ML estimates for possibly hypothetical materials

Calculations on Ni2Pd2InGa (space group #26) with ML-r²SCAN yield a states at Fermi level of 0.43 per eV per atom.